Estimates, from a fitted model

Columns: ML-estimated fundamental band gap [eV]; ML-estimated Debye temperature [kelvin]; ML-estimated modulus of compression [GPa]
Rb3AgSi3Se8: 2.4 159 17.8
PbSe0.02S0.98: 0.42 189 53
CsSm2AgSe4: 1.7 194 43.2
Al2Zn2Se5: 2.9 248 47.7
Ag3Sb0.4As0.6S3: 1.9 135 29.5
NaCaAs (P-62m, no. 189): 1.4 332 41.4
Ba2Ag12Ge5S18: 2.0 207 48.2
Ga3.46In0.54SnS7: 2.9 257 35.8
K2Cd0.02Hg2.98Sn2S8: 2.4 160 22.3
CsSrPO4: 7.2 315 53
MnGeSe3: 1.7 203 37.6
CsSnI2.35Br0.65: 1.4 122 14.5
Ba2Zn0.5Cd0.5S3: 3.1 241 48.2
CsCaFeF6: 3.9 292 35.9
La3GaCuS7: 2.5 289 64
Na3Bi1.1Sb0.9I9: 1.8 123 14.1